Calculated results with some random noise added

Crystal	Symmetry	System	Theory	Remark	Result
zinc-blende AlAs	F-43m	substitutional Be on the Al site with C on the As sublattice as its nearest neighbour	approximate HSE06	Be_Al–C_As(0) may not be converged	thermodynamic 0/-1 level above the valence band -0.51 eV
4H-SiC	-	complex of B on the C site and Be substituting for Si	approximate HSE06	B_C–Be_Si can rearrange into a lower defect	ε(-1/-2) referenced to the valence band edge 2.25 eV
zinc-blende BN	-	interstitial H atom in the first coordination shell of a vacant B site	approximate HSE06	-	E_B (neutral) 7.2 eV
HfZrO4	Pc	Ga_Hf substitutional defect immediately neighbouring substitutional Sc on the Hf site, an ordered alloy	approximate HSE06	-	binding energy (Fermi level at mid-gap) 0.08 eV
germanium	-	one F atom in an interstitial position adjacent to N on the Ge sublattice	approximate HSE06	-	binding energy associated with N_Ge(+1) + F_i(-1) → N_Ge–F_i(0) 1.13 eV
alpha-quartz SiO2	P3221	B replacing a Si atom next to a K interstitial	approximate HSE06	the host may rearrange around B_Si–K_i(-2); some electrons of B_Si–K_i(-2) may be the host's own	transition level above valence band (0/-2) 7.71 eV
monoclinic HfO2	-	+1 state of K on interstitial sites	approximate r2SCAN	-	migration energy (along [0 1 0]) 2.5 eV
zinc-blende ZnSe	F-43m	first-neighbour pair formed by a vacancy on the Se sublattice and one Al atom in place of a host Zn atom	approximate HSE06	the host may rearrange around Al_Zn–v_Se(-1)	fixed-charge binding energy for Al_Zn(+1) + v_Se(0) + 2 e⁻ → Al_Zn–v_Se(-1) 0.71 eV
SiGe, ordered as zinc blende (the real alloy is random)	-	P_Si-Sn_Ge complex	approximate HSE06	P_Si–Sn_Ge(+1) can rearrange into a lower defect; P_Si(+1) can rearrange into a lower defect; Sn_Ge(0) can rearrange into a lower defect	binding energy (positive if they attract) (Fermi level at mid-gap) -0.3 eV
diamond	-	aluminum atom occupying a carbon site paired with magnesium substituting for carbon	approximate HSE06	-	binding energy associated with Al_C(-1) + Mg_C(0) → Al_C–Mg_C(-1) 3.28 eV
monoclinic ZrO2	-	strontium in place of one zirconium atom beside aluminum in place of one zirconium atom	approximate HSE06	the host may rearrange around Al_Zr–Sr_Zr(0); the host may rearrange around Al_Zr–Sr_Zr(-1)	transition level above valence band (0/-1) 0.41 eV
wurtzite AlN	-	single Sc atom replacing Al and Ga substituting for Al side by side	approximate HSE06	-	binding energy (positive if they attract) (Fermi level at the valence band's top) -0.28 eV
A-La2O3	-	single F atom replacing O as a nearest neighbour of Sr on the La sublattice	approximate HSE06	-	energy gain upon F_O(+1) + Sr_La(0) → F_O–Sr_La(+1) -0.22 eV
zinc-blende GaP	-	Si on Ga's site next to interstitial H	approximate HSE06	-	binding energy at E_F = the conduction band's bottom 0.63 eV
alpha-Al2O3	R-3c	substitutional Y on the Al sublattice	approximate HSE06	at or just beyond a band edge in HSE06	thermodynamic charge transition level (0/-1) from the valence band 8.17 eV
Si	-	interstitial Ru atom with charge 0, diamond-cubic, unpaired electrons: 2	approximate r2SCAN	By the program's test, r2SCAN's top is a crossing of two electronic states, and not a smooth saddle	migration barrier (in all three dimensions) 0.8 eV
β-Ga2O3	-	Hf on Ga's site next to N on O's site	approximate HSE06	-	stabilization energy of the pair in Hf_Ga(+1) + N_O(+1) → Hf_Ga–N_O(+2) -0.59 eV
CaF2	Fm-3m	Ca vacancy and one O atom in place of a host F atom on neighbouring sites	approximate HSE06	O_F–v_Ca(-3) may not be converged; O_F–v_Ca can rearrange into a lower defect	binding energy of the pair in charge state -3 -1.72 eV
HfSiO4	I41/amd	lanthanum on the hafnium site	approximate HSE06	-	energy of the +1/0 transition below the conduction band bottom 6.93 eV
GeO2	P42/mnm	mobile interstitial B, q = +3, rutile	approximate HSE06	-	kinetic barrier to long-range diffusion (along [0 0 1]) 1.05 eV
GaAs	F-43m	+1 state of Zr(i), zinc-blende, unpaired electrons: 3	approximate r2SCAN	If the spin changes on the way, to 1 unpaired electrons, the barrier in r2SCAN could be as low as 1.26 eV	hopping barrier for long-range diffusion (in all three dimensions) 2.63 eV
SrTiO3	-	interstitially diffusing Sn in the +4 charge state, tetragonal	approximate r2SCAN	-	hopping barrier for long-range diffusion (in all three dimensions) 2.47 eV
BAs	F-43m	Si_B bound to a nearest-neighbour B vacancy, q = -2, zinc-blende	approximate HSE06	-	migration energy (in all three dimensions) 4 eV
Y2O3	Ia-3	Al migration by the vacancy mechanism, bixbyite, on Y's site, paired with a vacancy of Y, charge -3	approximate HSE06	-	hopping barrier for long-range diffusion (in all three dimensions) 1.91 eV
bixbyite In2O3	Ia-3	Mg on In's site next to Si on In's site	approximate HSE06	the host may rearrange around Mg_In–Si_In(+2); the host may rearrange around Mg_In(+1)	pair binding energy (Mg_In(+1) + Si_In(+1) → Mg_In–Si_In(+2)) 1.1 eV
rhombohedral LaAlO3	R-3c	O vacancy beside the La vacancy	approximate HSE06	-	distance of the -2/-3 level below the conduction band 0.85 eV